Estimated by a model fitted to DFT

1. film of ZrNi3 (0001) [P63/mmc] on Nb2AlC (0001) [P63/mmc]: surrogate r2SCAN+rVV10 interfacial work of separation 4.8 J/m2
2. film of FeSn (10-10) [P6/mmm] on K2Se (111) [Fm-3m]: surrogate r2SCAN+rVV10 (remark: this method failed a lab check: work of separation) interfacial work of separation 0.58 J/m2
3. film of Ca3Ti2O7 (100) [Cmc21] on Ca3WO6 (010) [P21/c]: surrogate r2SCAN+rVV10 interfacial work of separation 1.07 J/m2
4. film of Nb2Se3 (10-1) [P21/m] on K2PtS2 (001) [Immm]: surrogate r2SCAN+rVV10 (remark: this method failed a lab check: work of separation) interfacial work of separation 0.38 J/m2
5. film of ZrTe2 (0001) [P-3m1] on GaN (10-10) [P63mc]: surrogate r2SCAN+rVV10 (remark: this method failed a lab check: work of separation) interfacial work of separation 0.43 J/m2
6. W5Si3 (101) (W5Si3 structure) with a Pb (111) overlayer: surrogate r2SCAN+rVV10 (remark: this method has passed no lab check, and failed one on pairs that react) interfacial work of separation 1.82 J/m2
7. P63/m Si3N4(10-10) on Ia-3 AgSbF6(110): surrogate r2SCAN+rVV10 interfacial work of separation 1.89 J/m2
8. film of YRh2 (100) [Fd-3m] on YAg (110) [Pm-3m]: surrogate r2SCAN+rVV10 interfacial work of separation 3.19 J/m2
9. film of Pt2Si (100) [I4/mmm] on BaGeF6 (01-12) [R-3m]: surrogate r2SCAN+rVV10 (remark: this method failed a lab check: work of separation) interfacial work of separation 0.5 J/m2
10. film of TaAs (001) [I41md] on SiC2N4 (100) [Pn-3m]: surrogate r2SCAN+rVV10 (remark: this method failed a lab check: work of separation) interfacial work of separation 2.63 J/m2
11. P63/mmc PtSn(10-10) on Pnma FeB(210): surrogate r2SCAN+rVV10 interfacial work of separation 1.88 J/m2
12. film of Pd3Te2 (021) [Cmcm] on BaMg2P2 (0001) [P-3m1]: surrogate r2SCAN+rVV10 (remark: this method failed a lab check: work of separation) interfacial work of separation 1.4 J/m2